amorphous Zr45Nb42Ta7Sn6 oxide
functional: ML-r2SCAN+rVV10
remark: a learned potential made the glass
formation energy: -3.15 eV/atom

amorphous silicon lanthanum aluminum oxide (La/(Si+La+Al) = 0.25, Al/(Si+La+Al) = 0.2)
functional: ML-r2SCAN+rVV10
remark: a learned potential made the glass
formation energy: -3.24 eV/atom